Surrogate-model predictions (not calculations).

CuAu(101) in contact with Al-terminated Ti2AlC(0001) (211 MAX structure) | ML-r²SCAN+rVV10 (remark: this method failed a lab check) | W_sep: 2.96 J m⁻²
iron(110) in contact with Mo-terminated trimolybdenum silicide (001) (A15 structure) | ML-r²SCAN+rVV10 (remark: this method failed a lab check) | W_sep: 4.17 J m⁻²